# Estimates from a network trained on simulations for real and hypothetical materials

| compound | space group | system | functional | remark | result |
|---|---|---|---|---|---|
| tetragonal AgCd2InSe4 | I-42m, No. 121 | Tm_Cd | ML-DD-RSH-CAM | further charges may be stable; 4f levels left out | transition level above valence band (+1/0) 1.63 eV |
| tetragonal Al3W5 | I4/mcm, No. 140 | (110) face | ML-DFT (PBEsol) | - | work function 4.63 eV |